Neural-network predictions for real and hypothetical materials (not simulated directly).

ML-DFT-r2SCAN predicts that Cu1 Ir1 La2 (space group P4/mmm, no. 123) has an ε<sub>2</sub> at 1.25 eV excluding the intraband (Drude) term of 16. ML-DFT-r2SCAN gives Ga1 Hf6 Mg1 (space group P4/mmm, no. 123) an ε<sub>2</sub> at 1.25 eV excluding the intraband (Drude) term of 41. ML-DFT-r2SCAN gives In1 Pd1 Rh1 Y1 (space group F-43m, no. 216) an ε<sub>2</sub> at 1.25 eV excluding the intraband (Drude) term of 13. ML-DFT-r2SCAN predicts that Cd1 Sb3 Ti5 (space group P6<sub>3</sub>/mcm, no. 193) has an ε<sub>2</sub> at 1.25 eV excluding the intraband (Drude) term of 31. ML-DFT-r2SCAN predicts that Au2 Sc6 Zn1 (space group P-62m, no. 189) has an ε<sub>2</sub> at 1.25 eV excluding the intraband (Drude) term of 29. ML-DFT-r2SCAN gives Au3 In2 Zn2 (space group Immm, no. 71) an ε<sub>2</sub> at 1.25 eV excluding the intraband (Drude) term of 33. ML-DFT-r2SCAN gives Ba1 Co2 Nd1 (space group R3m, no. 160) an ε<sub>2</sub> at 1.25 eV excluding the intraband (Drude) term of 20. ML-DFT-r2SCAN predicts that Ge1 Ir4 Mn3 (space group P-6m2, no. 187) has an ε<sub>2</sub> at 1.25 eV excluding the intraband (Drude) term of 36. ML-DFT-r2SCAN gives Pd6 Pt2 Sn1 (space group Immm, no. 71) an ε<sub>2</sub> at 1.25 eV excluding the intraband (Drude) term of 37. ML-DFT-r2SCAN gives Ca1 Fe1 N4 (space group P-1, no. 2) an ε<sub>2</sub> at 1.25 eV excluding the intraband (Drude) term of 12. ML-DFT-r2SCAN gives Mg1 Sc1 Si1 (space group Pnma, no. 62) an ε<sub>2</sub> at 1.25 eV excluding the intraband (Drude) term of 22. ML-DFT-r2SCAN predicts that MgTiNiIr (space group F-43m) has an ε<sub>2</sub> at 1.25 eV excluding the intraband (Drude) term of 21.